Surrogate-model predictions

| Formula | Functional | Remark | Work of separation W_sep [J/m²] |
|---|---|---|---|
| PdSi(011)/Ni3Se2(10-11) | surrogate r2SCAN+rVV10 | - | 1.5 |
| bcc W(100)/Ag(100) | surrogate r2SCAN+rVV10 | - | 2.9 |
| R-3m Ti5Al2C3(0001) on R-3c Al2O3(01-12) | surrogate r2SCAN+rVV10 | this method failed a lab check: work of separation | 2.5 |
| VIr3(111)/Lu(0001) | surrogate r2SCAN+rVV10 | - | 4.6 |
| SrGa4(112)/BaO(100) | surrogate r2SCAN+rVV10 | this method failed a lab check: work of separation | 0.7 |
| Bi2Ir2O7(111)/TaTe2(20-1) | surrogate r2SCAN+rVV10 | - | 1.1 |
| Hf2S(0001)/Nb2B3(111) | surrogate r2SCAN+rVV10 | - | 4 |
| Fd-3m Bi2Ru2O7(111) on P-3m1 Hf2N2S(0001) | surrogate r2SCAN+rVV10 | this method failed a lab check: work of separation | 2.5 |
| Fd-3m YNi2(111) on Cmcm Hf3AlN(001) | surrogate r2SCAN+rVV10 | - | 3 |
| R-3m SrZrN2(10-14) on Fm-3m K2PtCl6(100) | surrogate r2SCAN+rVV10 | - | 1 |
| Sr(10-11)/RbYS2(10-14) | surrogate r2SCAN+rVV10 | this method failed a lab check: work of separation | 0.6 |
| MgAu(111)/TiAl(110) | surrogate r2SCAN+rVV10 | - | 2.4 |
| Pmmn Ag3Sn(001) on R-3m Ca2PI(10-14) | surrogate r2SCAN+rVV10 | this method failed a lab check: work of separation | 0.7 |
| ZrMo2(110)/NaI(110) | surrogate r2SCAN+rVV10 | this method failed a lab check: work of separation | 0.9 |
| Pna21 CdP2(010) on Fm-3m SrO(100) | surrogate r2SCAN+rVV10 | - | 0.5 |
| ZnCl2(110)/TcP3(100) | surrogate r2SCAN+rVV10 | - | 0.7 |
| LaSe(100)/PtGeSe(100) | surrogate r2SCAN+rVV10 | this method failed a lab check: work of separation | 2 |
| FeNi3(100)/YSb(100) | surrogate r2SCAN+rVV10 | - | 2.4 |
| Pt(111)/RbAu(110) | surrogate r2SCAN+rVV10 | this method failed a lab check: work of separation | 1.7 |
| Be(0001)/Ti2InN(0001) | surrogate r2SCAN+rVV10 | - | 4.5 |
| P4/mmm FePt(100) on P63/mmc SrAgP(0001) | surrogate r2SCAN+rVV10 | this method failed a lab check: work of separation | 2.4 |
| Cmc21 Si2N2O(110) on I-42d AgInS2(101) | surrogate r2SCAN+rVV10 | - | 0.8 |
| Pnma Cr3C2(100) on Pnma CaZrO3(010) | surrogate r2SCAN+rVV10 | this method failed a lab check: work of separation | 2.2 |
| I4/mmm Ca4Bi2O(001) on F-43m BeSe(110) | surrogate r2SCAN+rVV10 | - | 0.3 |